Surrogate-model predictions.

Task: estimate the ML-r2SCAN with HSE06 band edges result for a boron dopant on a silicon site (BSi) in Mg1 N2 Si1 in #33 (remark: further charges may be stable).
Answer: (0/1-) charge transition level above the VBM 1.3 eV

Task: estimate the ML-r2SCAN+rVV10 result for Pt(111) on Si-ended La2SiO5(010) (X1 oxyorthosilicate structure) (remark: this method failed a lab check).
Answer: W_sep 1.0 J/m^2

Q: What does ML-r2SCAN with HSE06's shift give for melt-quenched amorphous (WO3)0.68(TiO2)0.32 (remark: a learned potential made the glass; this method failed a lab check)?
A: The predicted optical gap E_opt from Tauc extrapolation is 4.0 eV.

Task: estimate the ML-r²SCAN result for the (01-12) surface of HfGa3O6 in R-3.
Answer: E_vac − E_VBM 5.6 eV

Task: estimate the ML-r²SCAN result for the (110) surface of Ag2Cu2TeO6 in C2/m (from the bulk band edges).
Answer: E_vac − E_VBM 5.5 eV

Q: What does ML-r2SCAN+rVV10 give for melt-quenched amorphous Ga6Si15Te66Se13 (at.%) (remark: a learned potential made the glass)?
A: The E is 18 GPa.

Task: estimate the ML-HSE06 result for an aluminum dopant on a hafnium site (AlHf) in alpha-HfW2O8 (remark: further charges may be stable).
Answer: (0/1-) charge transition level above the VBM 1.4 eV

Task: estimate the ML-r2SCAN+rVV10 result for the CaTiO3(001)/CuZn(110) interface (remark: this method failed a lab check).
Answer: W_sep 0.9 J/m^2